Hf61B17Zr11W11 metallic glass by ML-r2SCAN (remark: a learned potential made the glass; the modulus is about 15% above a fully relaxed glass's) => Young's modulus 112 GPa
a-H33Ta30Co23Cu14 (1.893 g/cc) by ML-r2SCAN+rVV10 (remark: a learned potential made the glass) => Young's modulus 136 GPa
a-SiO2-B2O3-ZrO2 (18.3 mol% B2O3 and 15.4 mol% ZrO2, balance SiO2) by ML-r2SCAN+rVV10 (remark: a learned potential made the glass) => Young's modulus 52 GPa
amorphous Sb55S31Se14 by ML-r2SCAN+rVV10 (remark: a learned potential made the glass) => Young's modulus 23 GPa
amorphous Bi82Sc18 oxide by ML-r2SCAN+rVV10 (remark: a learned potential made the glass) => Young's modulus 48 GPa
amorphous Si61B39 oxynitride with 43% N by ML-r2SCAN+rVV10 (remark: a learned potential made the glass) => Young's modulus 106 GPa
amorphous In66W23Ti11 oxide by ML-r2SCAN+rVV10 (remark: a learned potential made the glass) => Young's modulus 88 GPa
Ga39Co38P23 metallic glass by ML-r2SCAN (remark: a learned potential made the glass; the modulus is about 15% above a fully relaxed glass's) => Young's modulus 130 GPa
a-Te71Sb17Ge6As6 by ML-r2SCAN+rVV10 (remark: a learned potential made the glass) => Young's modulus 21 GPa
a-P42Se42Ge16 by ML-r2SCAN+rVV10 (remark: a learned potential made the glass) => Young's modulus 21 GPa
Ni69Zr17Ge14 metallic glass by ML-r2SCAN (remark: a learned potential made the glass; the modulus is about 15% above a fully relaxed glass's) => Young's modulus 117 GPa
amorphous B54Te34Nb12 oxide by ML-r2SCAN+rVV10 (remark: a learned potential made the glass) => Young's modulus 48 GPa
amorphous Ge23Te77 by ML-r2SCAN+rVV10 (remark: a learned potential made the glass) => Young's modulus 20 GPa
a-Ta2O5-SiO2 (46 mol% Ta2O5, balance SiO2) by ML-r2SCAN+rVV10 (remark: a learned potential made the glass) => Young's modulus 78 GPa
amorphous Sc63Al24Nb13 oxynitride with 50% N by ML-r2SCAN+rVV10 (remark: a learned potential made the glass) => Young's modulus 151 GPa
a-Al0.75La0.21Mg0.04O0.37N0.74 by ML-r2SCAN+rVV10 (remark: a learned potential made the glass) => Young's modulus 152 GPa